orthorhombic NbAl4Au4 (space group Imm2) by ML-DFT-r2SCAN -> bare plasma frequency ω_pl 3.83 eV
ML HfS2 contacted by VN(100) by ML-r2SCAN+rVV10 with HSE06 band edges (remark: this method failed a lab check) -> n-type SBH 0.26 eV
tetragonal TlFe(AsO4)2 (space group I-4m2), 300 K by ML-r2SCAN+U -> k_L (no isotope scattering) 2.12 W/(m K)
film of hexagonal V2AlC(0001) on cubic Ir(111) by ML-r2SCAN+rVV10 (remark: this method failed a lab check) -> interface separation energy 6.61 J m⁻²
cubic Tl3Co(NO2)6 (space group Fm-3) by ML-r2SCAN+U -> electron band mass 3.0 mₑ
rhombohedral InAlO3 (space group R3c), H in an interstitial position by an ML model of the study of a defect (r2SCAN, against HSE06's band edges) (remark: further charges may be stable) -> formation energy of the defect with the Fermi level at mid-gap, under growth conditions that favour it 0.44 eV
monoclinic NiPAs4 (space group P2/m) by ML-r2SCAN+rVV10 (remark: without LO-TO splitting) -> ω_max(Γ) 358 cm^-1
Pt3Bi/SiO2 by ML-DFT-r2SCAN (remark: a learned potential made the glass) -> work of separation with slabs frozen at the interface geometry 0.10 J m⁻²